Machine-learning estimates, not calculations

Compound & Functional & Remark & Interfacial work of separation [J/m2] \\
\hline
TaAs2 (10-1) [C2/m]/Ba2ZrO4 (110) [I4/mmm] & ML-predicted r²SCAN+rVV10 & this method failed a lab check: work of separation & 0.8 \\